Crystal & Method & Remark & n-type SBH [eV] \\
\hline
monolayer GeSe on Re(0001) & ML-r2SCAN+rVV10 with HSE06 band edges & this method failed a lab check & 0.9 \\
TaN (110)/single-layer MoS$_2$ junction & ML-r2SCAN+rVV10 with HSE06 band edges & this method failed a lab check & 0.5 \\
Y (0001)/single-layer WS$_2$ junction & ML-r2SCAN+rVV10 with HSE06 band edges & this method failed a lab check & 0.6 \\
TaN (100)/single-layer SnSe$_2$ junction & ML-r2SCAN+rVV10 with HSE06 band edges & this method failed a lab check & 0.1 \\
IrO$_2$ (110)/single-layer arsenene junction & ML-r2SCAN+rVV10 with HSE06 band edges & this method failed a lab check & 0.7 \\
Ru (10$\bar{1}$0)/single-layer GaTe junction & ML-r2SCAN+rVV10 with HSE06 band edges & this method failed a lab check & 0.8 \\
Fe (110)/single-layer SnSe junction & ML-r2SCAN+rVV10 with HSE06 band edges & this method failed a lab check & 0.8 \\
VSe$_2$/single-layer WSe$_2$ junction & ML-r2SCAN+rVV10 with HSE06 band edges & this method failed a lab check & 1.6 \\